* Ba2Cu2ThSe5 (Pm): ML-GW (G₀W₀@r²SCAN) estimated band-gap energy 1.56 eV
* SrSi/CdTe(110) interface: ML-r2SCAN interfacial energy γ -1.05 J/m²
* spinel CdRh2O4: ML-r2SCAN total (electronic + ionic) dielectric constant 10.9
* Ho2OS2 (011) (Immm): ML-r2SCAN (remark: 4f levels left out) E_vac − E_VBM 6.16 eV
* glassy La0.52B0.48O1.5: ML-r²SCAN+rVV10 (remark: a learned potential made the glass) gravimetric density 4.97 g/cm³
* lanthanum(III) molybdate (100) (Pba2): ML-r2SCAN surface formation energy 0.42 J/m²
* Ag2ZnSiTe2Se2 (100) (C2): ML-r2SCAN E_vac − E_VBM 5.02 eV
* MgSnAsP (112) (I2_12_12_1), from the bulk band edges: ML-HSE06 E_vac − E_VBM 5.67 eV
* 1L ZrS3 in contact with Pd(111): ML-r²SCAN+rVV10 work per unit area to rigidly separate the interface 1.81 J/m²
* ZrMn2Ga2Ag (1-10) (P1): ML-r2SCAN electron work function 4.14 eV
* CsMgGaF6 (Imma): ML-r2SCAN hole mass 8.8 m0
* Ti(0001) on a NaTaO3(010) substrate: ML-r²SCAN+rVV10 with HSE06 band edges barrier height ΦBn 0.07 eV
* LiMgCuGa (11-20) (P6_3mc): ML-r2SCAN surface formation energy 0.98 J/m²
* cadmium gallium selenide (112) (I-4): an ML model of the study of adsorption in HSE06+D4 (starting from r²SCAN+rVV10's structures) HSE06-D4 adsorption energy of CO -0.46 eV
* Tm2WO6 (P2_12_12_1), Fe_W: ML-HSE06 (remark: further charges may be stable; 4f levels left out) (0/+) defect level above the top of the valence band 0.72 eV
* Zn3TiO5 (P6_3/mmc): ML-r2SCAN conduction-band effective mass 0.60 m0
* Na2CeBr6 (R-3): ML-r²SCAN+rVV10 hole mass 4.3 m0
* Sr2MnWO6 (R3): ML-r²SCAN+U formation energy from the elements -2.77 eV/atom
* Hf3Rh4Sn2B2 (Immm): ML-r2SCAN bulk modulus 180 GPa
* K2NiF4-type Ba2ZrS4(001)/cubic BeSe(110) interface: ML-r²SCAN+rVV10 with HSE06 band edges valence band offset ΔEv (positive if lower in BeSe) -0.19 eV
* glassy Si0.71B0.2La0.09O1.86: ML-r²SCAN+rVV10 (remark: a learned potential made the glass) E 54 GPa
* Gd3Au5O12 (C2/c): ML-HSE06 estimated band-gap energy 3.02 eV
* YLa2Cu3 (P4/mmm): ML-r2SCAN formation energy from the elements -0.15 eV/atom
* Au(Cr) alloy at 800 K: ML-r2SCAN Gibbs free energy of grain boundary segregation -0.10 eV